{"compound": "distrontium divanadate", "space_group": "C2/m", "system": "carbon replacing vanadium", "method": "ML-r²SCAN with HSE06 band edges", "remark": "further charges may be stable", "(-/0) acceptor level above the valence band [eV]": 1.9}